Estimates, from a fitted model

compound | ML-estimated a-axis lattice constant [Å]
Rb3NdV2O8 (P-3m1) 6.01
Ir0.67Co0.33O2 (P42/mnm, tetragonal) 4.53